Output of a DFT surrogate for known or invented materials.

When orthorhombic SrMgH₄ [Cmc2₁, orthorhombic] is calculated with ML-r2SCAN meta-GGA, the direction-averaged phonon thermal conductivity of the isotopically pure crystal at room temperature from the Boltzmann transport equation with r2SCAN is 3.14 W/(m·K).

When amorphous Ta66La14Bi11C9 oxide is calculated with ML-r2SCAN with HSE06's shift (remark: a learned potential made the glass; this method failed a lab check), the estimated Tauc optical gap is 4.56 eV.

We ran ML-r2SCAN meta-GGA on a neutral S vacancy defect in cubic Cr₂In₄S₆O₃ [Ia3̄, cubic] (at the S-rich extreme) and found that its formation energy is 2.38 eV.

When the monoclinic Ag₃Hf₂F₁₄ (100) surface [C2/m, monoclinic] is calculated with ML-r2SCAN meta-GGA, the VBM depth below vacuum is 8.35 eV.

When monoclinic Pb₂CdO₂F₂ [C2/m, monoclinic] is calculated with ML-r2SCAN+rVV10, the hole effective mass m_h* is 2.15 mₑ.

When O on S's site in CdSn2S5 [Cmcm] (in the growth that favours it most) is calculated with ML-r2SCAN with HSE06 band edges (remark: further charges may be stable), the E_form (E_F at midgap) is 0.53 eV.

We ran ML-r2SCAN meta-GGA on triclinic Cs₂Li₂GeO₄ [P1̄, triclinic] (remark: without LO-TO splitting) and found that its maximum zone-center phonon frequency (no LO-TO splitting) is 758 cm^-1.

When trigonal Nb₂WRh₉ [P321, trigonal] is calculated with ML-r2SCAN meta-GGA, the plasma energy is 4.42 eV.

When 1L SnSe₂ contacted by Sb(011̄2) is calculated with ML-r2SCAN+rVV10 with HSE06 band edges (remark: this method failed a lab check), the Schottky barrier to the conduction band is 0.13 eV.

When orthorhombic MgPd₆Cu₅ [Cmmm, orthorhombic] is calculated with ML-r2SCAN meta-GGA, the bulk modulus B is 161 GPa.

When a-Ge₀.₃₃Te₀.₀₉Se₀.₅₈ is calculated with ML-r2SCAN+rVV10 (remark: a learned potential made the glass), the energy of formation ΔE_f is -0.16 eV per atom.

We ran ML-r2SCAN+rVV10 on monoclinic ScIn₁₁N₁₂ [Cm, monoclinic] and found that its bulk modulus B is 145 GPa.

We ran ML-r2SCAN meta-GGA on monoclinic V₄W₅Ru₂ [C2/m, monoclinic] and found that its rigidity modulus is 122 GPa.

When a (010)-oriented surface of modderite (CoAs) is calculated with ML-BEEF-vdW, on RPBE's structures, the adsorption energy ΔE_H calculated with the BEEF-vdW functional is -0.09 eV.

We ran ML-r2SCAN meta-GGA on K2Nb4O11 [C2/c] (at 300 K) and found that its phonon thermal conductivity of the isotopically pure crystal is 2.02 W/(m·K).

We ran ML-r2SCAN meta-GGA on tetragonal Na₄Ca₆Ag₃Rh₃N₅ [P4/mmm, tetragonal] and found that its bulk modulus B is 61 GPa.